Estimated by a model fitted to DFT

ML-predicted HSE06 hybrid DFT gives Mo on Hf's site next to Zr on Hf's site in HfO2 in Pca21 (remark: shallow levels aren't counted) a transition level (4-/5-) below E_c of 0.13 eV. ML-estimated HSE06 hybrid DFT gives the Sc_Zr-V_Zr associate in baddeleyite (ZrO2) (remark: shallow levels aren't counted) a double acceptor level (-/2-) below E_c of 3.07 eV. ML-predicted HSE06 hybrid DFT gives the Fe_Al-P_Al associate in alpha-Al2O3 in R-3c (remark: shallow levels aren't counted) a transition level (+/-) below E_c of 2.91 eV. estimated HSE06 hybrid DFT gives the Nb_Si-N_i associate in alpha-quartz SiO2 in P3221 (remark: shallow levels aren't counted) a double donor level (2+/+) below E_c of 6.83 eV. ML-HSE06 hybrid DFT predicts that interstitial Cu next to interstitial H in alpha-quartz GeO2 in P3121 (remark: shallow levels aren't counted) has a transition level (2+/0) below E_c of 2.15 eV.